Rough figures, taken from calculations and perturbed at random.

The value we adopt for the approximate HSE06 hybrid DFT binding energy of the complex (energy cost of separating the pair) for neutral pair from neutral constituents of substitutional Y on the Zr site neighboring substitutional Ga on the Zr site (Y_Zr–Ga_Zr) in monoclinic zirconia (P21/c) (remark: the host may rearrange around Ga_Zr–Y_Zr(0)) is about 1.8 eV.
When substitutional Zn on the Al site neighboring substitutional Ti on the Al site (Zn_Al–Ti_Al) in α-alumina is treated with approximate HSE06 hybrid DFT, the binding energy of the complex (energy cost of separating the pair) for Ti_Al⁺ + Zn_Al⁺ -> (Ti_Al-Zn_Al)²⁺ is -0.1 eV.
The dopant energy at the interface relative to that in bulk Al0.5Ga0.5As obtained with approximate r2SCAN meta-GGA for the Ge-for-Al or Ge-for-Ga substitution at the heterointerface of Al0.5Ga0.5As on (001)-oriented GaAs (1.56×10¹⁴/cm²) is about 0.07 eV.
System: the In0.5Al0.5P/In0.5Ga0.5P(001) heterojunction with an interfacial Sb_P defect (1.55×10¹⁴/cm²); functional: approximate r2SCAN meta-GGA; partitioning energy (bulk In0.5Al0.5P minus bulk In0.5Ga0.5P): 0.1 eV.
The approximate r²SCAN+rVV10 result for the W_sep of the Au (001)/SrHfO3 (001) interface (remark: this method failed a lab check: a work of adhesion's change between two substrates) is 0.8 J/m^2.
In the case of substitutional Zn on the In site neighboring substitutional N on the O site (Zn_In–N_O) in bixbyite indium oxide (Ia-3), the charge-state transition level (+/-) referenced to the VBM from approximate PBE0 is 2.39 eV.
The approximate r2SCAN meta-GGA number for the charge-state transition level (0/-) referenced to the VBM of substitutional Zr on the Al site neighboring substitutional Y on the Al site (Zr_Al–Y_Al) in w-aluminum nitride is about 4.6 eV.
The short answer is that the approximate PBE0 charge-state transition level (2+/+) referenced to the VBM for Mg on Zr's site next to Y on Zr's site in monoclinic ZrO2 (P21/c) (remark: the host may rearrange around Mg_Zr–Y_Zr(+2); the host may rearrange around Mg_Zr–Y_Zr(+1)) is 0.55 eV.
The short answer is that the approximate HSE06 with spin–orbit coupling valence band lineup (GaP measured from Al0.125Ga0.875P) for the GaP/AlGaP (12.5% Al) interface, pseudomorphic on GaP(110) is 0.17 eV.
With approximate r²SCAN (Ansatz, unrelaxed, k points: 2, spin orbit: False), the ΔE_seg (bulk reference) for Sb_Si in the film at the a-Ti0.50Si0.50/Si interface (sample 10, site 1, neighbors: 1 Ti, 3 Si) is -0.5 eV.
Method: approximate PBE0; property: charge-state transition level (2+/0) referenced to the VBM; structure: substitutional C on the O site neighboring substitutional Al on the Ga site (C_O–Al_Ga) in β-gallium oxide (C2/m) (remark: Al_Ga–C_O(+2) has rearranged away from the named sites; the host may rearrange around Al_Ga–C_O(+2)); value: about 3.0 eV.
Checked the approximate HSE06 hybrid DFT binding energy of the complex (energy cost of separating the pair) for neutral pair from neutral constituents for an oxygen–hafnium divacancy (V_O–V_Hf) in monoclinic hafnium oxide (P21/c) (remark: the host may rearrange around v_Hf–v_O(0); the host may rearrange around v_Hf(0)) and got about 6.42 eV.
The short answer is that the approximate r²SCAN+rVV10 with HSE06 band edges valence band lineup (PtO2 measured from MoTe2) for the MoTe2/PtO2 vdW heterojunction (remark: this method failed a lab check: barrier for holes) is about -3.13 eV.
System: Ag migration by the interstitial mechanism in AlAs (F-43m, zinc-blende, charge +1); functional: approximate r2SCAN meta-GGA; migration barrier for 3D percolation: about 0.7 eV.
Approximate PBE0 predicts the charge-state transition level (+/0) referenced to the VBM for substitutional Y on the Ge site neighboring substitutional P on the Ge site (Y_Ge–P_Ge) in hexagonal germanium dioxide to be about 1.3 eV.
Here the dopant energy at the interface relative to that in bulk In0.5Al0.5As for C in place of As or P at the interface of In0.5Al0.5As on InP(001) (1.43×10¹⁴ per cm²) is given by approximate r2SCAN meta-GGA as about 0.22 eV.
